Machine-learning estimates, not calculations

Within ML-estimated r2SCAN+rVV10, Pm-3n Mo3Si(100) on Im-3m K(100) is found to have a work of separation of 1.1 J/m^2.
BP(100) covered by TmNiSb(100) was studied in ML-estimated r2SCAN+rVV10, where its work of separation equals 2.8 J/m^2.
OsSi(110) covered by Mo5Si3(110) was studied in ML-estimated r2SCAN+rVV10 (remark: this method failed a lab check: work of separation), where its work of separation equals 5 J/m^2.
Within ML-estimated r2SCAN+rVV10, Fd-3m MgCu2(110) on Cmcm TiSi2(021) is found to have a work of separation of 2.8 J/m^2.
Within ML-estimated r2SCAN+rVV10, I4/mmm Pt2Si(100) on Pbca HfO2(010) (remark: this method failed a lab check: work of separation) is found to have a work of separation of 1.3 J/m^2.
Na2Se(111) covered by ScAl3(100) was studied in ML-estimated r2SCAN+rVV10 (remark: this method failed a lab check: work of separation), where its work of separation equals 0.5 J/m^2.
Ta4N5(100) covered by TaTe4(100) was studied in ML-estimated r2SCAN+rVV10, where its work of separation equals 1.4 J/m^2.
SrCaSi(001) covered by Pd(111) was studied in ML-estimated r2SCAN+rVV10 (remark: this method failed a lab check: work of separation), where its work of separation equals 3 J/m^2.
AgCd2GaS4(100) covered by HfTe2(0001) was studied in ML-estimated r2SCAN+rVV10 (remark: this method failed a lab check: work of separation), where its work of separation equals 0.3 J/m^2.
Within ML-estimated r2SCAN+rVV10, MoO3(100) covered by Ag2BaSnSe4(001) is found to have a work of separation of 0.3 J/m^2.
Ho2O2Se(01-11) covered by K2S(110) was studied in ML-estimated r2SCAN+rVV10, where its work of separation equals 0.4 J/m^2.
Fm-3m BaF2(110) on R-3m CaCN2(01-12) was studied in ML-estimated r2SCAN+rVV10, where its work of separation equals 0.6 J/m^2.